Compound  Space group  Case  Method  Remark  Result
orthorhombic BaPrGe₃  Cmcm  -  ML-r2SCAN  -  E_form -0.71 eV/atom
SiGe with an a-Si₀.₇Ti₀.₃O₂ overlayer  -  -  ML-r2SCAN with hybrid band edges  a learned potential made the glass; this method failed a lab check  conduction band discontinuity (Si₀.₇Ti₀.₃O₂ relative to SiGe) 1.77 eV
tetragonal Sr₂HCl₂F  P4/nmm  -  ML-r2SCAN  -  me* 0.67 m₀
monoclinic Ti₄H₆B₁₂Cs₂I₁₂N₂  C2/m  -  ML-r2SCAN+rVV10  -  E_form -0.67 eV/atom
hexagonal YTh₂  P6/mmm  -  ML-r2SCAN  -  estimated electronic band gap 0.00 eV
cubic CdSe(110)/Cs₂ZrCl₆(110)  -  -  ML-r2SCAN+rVV10  this method failed a lab check  W_sep 0.21 J/m²
single-layer GeS contacted by Re(0001)  -  -  ML-r2SCAN+rVV10  -  work per unit area to rigidly separate the interface 2.74 J/m²
tetragonal Ga₅ZnSe  P4/mmm  v_Zn (q = 0), zinc chemical potential at its upper limit  ML-r2SCAN  -  ΔEf 0.17 eV